Estimates, from a fitted model

# ML-estimated coefficient of thermal conductivity [W/(m K)]; ML-estimated θ_D [kelvins]; ML-estimated incompressibility [gigapascals]; ML-estimated highest Γ-point phonon frequency [cm-1]; ML-estimated modulus of rigidity [gigapascals]
Lu₄YN₃O is 16.3 392 162 525 94
CdAg₂P₂Cl₂O₆ is 0.79 267 50 1086 19.4
AlC9N4 is 10.7 338 23.8 2544 11.1
La₃Sc₅O₁₂ (Ia3̄d) is 5.1 538 161 691 80
Cs₃Bi₂I₆Cl₂.₉₉Br₀.₀₁ is 0.201 117 12.9 221 6.9
NdMg₆Tl₅Te₁₀ is 0.493 156 27.4 253 15.4
TiCo0.94Be0.06Sb is 13.0 397 138 310 71
Mg₃(GeAs₂)₂ is 3.44 303 55 317 30.4
BaAg₂SiSe₄ is 0.469 178 42.3 407 15.9
LiY0.07Lu0.93F4 (I41/a) is 4.29 361 86 495 35.6
CrSbO is 10.2 309 71 491 39.3
Sc₀.₂₃Yb₁.₇₇Si₂O₇ is 4.13 502 152 1039 67
Ca₂.₈₈Co₀.₀₆₃Fe₀.₀₂₇Mn₀.₀₃Al₂Si₃O₁₂ is 6.7 810 168 993 107
MgAs₄O₆F₁₀ (P1̄) is 2.37 280 23.0 949 15.6
BaCuSO is 1.72 264 58 586 26.6
sodium orthotitanate is 2.43 459 57 729 28.0
Cu₄SiP₁₀ is 4.55 454 91 547 55
K0.6Na0.4Cl is 2.93 260 20.9 188 11.2
Yb₂Dy₂ZnSe₇ is 0.99 217 61 228 27.3
Tb₂CdS₄ (Fd3̄m) is 2.61 240 73 322 23.9
Sr2Zn0.9Cd0.1Sb2 is 1.00 225 40.4 184 22.5
KZnBiS₃ is 0.75 201 26.9 346 15.9
NaBaPO₄ (P2₁) is 1.72 385 64 1068 33.3
SnS₀.₄₂Se₁.₅₈ is 3.66 188 32.6 303 19.5